Machine-learning estimates, not calculations

crystal & functional & remark & result \\
\hline
trigonal Ni2In3(01-11)/B1 MgO(100) junction & surrogate r²SCAN+rVV10 & this method failed a lab check: work of separation & work per unit area to separate the interface into two free surfaces 0.67 J/m^2 \\
P6/mmm YCu5(11-21) on Pbcn FeAl3Si2(110) & surrogate r²SCAN+rVV10 & - & work per unit area to separate the interface into two free surfaces 3.3 J/m^2 \\
NaCl-type TbAs(100)/orthorhombic Sb2Se3(101) junction & surrogate r²SCAN+rVV10 & this method failed a lab check: work of separation & work per unit area to separate the interface into two free surfaces 0.5 J/m^2 \\
body-centered cubic Mo(110)/orthorhombic BaSiN2(010) junction & surrogate r²SCAN+rVV10 & this method failed a lab check: work of separation & work per unit area to separate the interface into two free surfaces 0.67 J/m^2 \\
CsCl-type YAg(100)/orthorhombic CdP2(100) junction & surrogate r²SCAN+rVV10 & this method failed a lab check: work of separation & work per unit area to separate the interface into two free surfaces 1.95 J/m^2 \\
L12 Ni3Si(111)/cubic LaCd(111) junction & surrogate r²SCAN+rVV10 & - & work per unit area to separate the interface into two free surfaces 2.66 J/m^2 \\
film of Pd(001) on Ta2C(01−12) (anti-CdI2 structure) & surrogate r²SCAN+rVV10 & this method has passed no lab check, and failed one on pairs that react & reversible work per unit area to separate the interface into two free surfaces 4.48 J/m^2 \\
rhombohedral Ti2O3(01-12)/cubic LaRh2(110) junction & surrogate r²SCAN+rVV10 & - & work per unit area to separate the interface into two free surfaces 2.21 J/m^2 \\
hexagonal Ho(10-10)/hexagonal NbSe2(0001) junction & surrogate r²SCAN+rVV10 & - & work per unit area to separate the interface into two free surfaces 2.72 J/m^2 \\
orthorhombic CoB(110)/trigonal MgCl2(0001) junction & surrogate r²SCAN+rVV10 & this method failed a lab check: work of separation & work per unit area to separate the interface into two free surfaces 0.32 J/m^2 \\
tetragonal MoO2(001)/cubic MgS(100) junction & surrogate r²SCAN+rVV10 & this method failed a lab check: work of separation & work per unit area to separate the interface into two free surfaces 0.8 J/m^2 \\
full-Heusler Co2FeSi(100)/stannite-type Cu2CdSnTe4(001) junction & surrogate r²SCAN+rVV10 & this method failed a lab check: work of separation & work per unit area to separate the interface into two free surfaces 1.64 J/m^2 \\